interface between Fe(110) and tetragonal zirconia-structured HfO2(001) | ML-r²SCAN+rVV10 with HSE06 band edges | electron barrier 1.85 eV
Cr(110) on YF3(010) (β-YF3 structure) | ML-r²SCAN+rVV10 with HSE06 band edges | electron barrier 3.38 eV
interface between Cr(110) and Y2Si2O7(111) | ML-r²SCAN+rVV10 with HSE06 band edges | electron barrier 1.94 eV
interface between Ca(111) and LiGaO2(100) | ML-r²SCAN+rVV10 with HSE06 band edges | electron barrier 0.64 eV